Neural-network predictions (not simulated directly):

When the neutral S vacancy in zirconium sulfide (ZrS) (space group P6<sub>3</sub>/mmc) (S-rich) is calculated with ML-r²SCAN, the E<sub>form</sub> is 4.34 eV.